Machine-learning estimates, not calculations

| Compound | Space group | Case | Method | Result |
|---|---|---|---|---|
| SiO2 | - | Pd_int with charge +2, α-quartz | ML-predicted HSE06 | migration enthalpy 0.51 eV |
| AlN | P63mc | Se_N-V_N pair with charge 0, wurtzite | ML-predicted HSE06 | long-range migration barrier 5.35 eV |
| In2O3 | Ia-3 | bromine migration by the vacancy mechanism, bixbyite, on O's site, paired with a vacancy of O, charge +1 | estimated r2SCAN | energy barrier for diffusion (excluding formation) 2.8 eV |
| ZrO2 | P42/nmc | substitutional Nb on the Zr sublattice diffusing with a Zr vacancy in charge state -3, tetragonal | estimated r2SCAN | diffusion barrier 3.38 eV |